Rough figures, taken from calculations and perturbed at random

monoclinic HfO2, Mg substituting for Hf paired with Si at a Hf site
functional: approximate HSE06
remark: some electrons of Mg_Hf–Si_Hf(-3) may be the host's own; some electrons of Mg_Hf–Si_Hf(-4) may be the host's own; Mg_Hf–Si_Hf(-4) may not be converged
ε(-3/-4) above the valence band maximum: 5.47 eV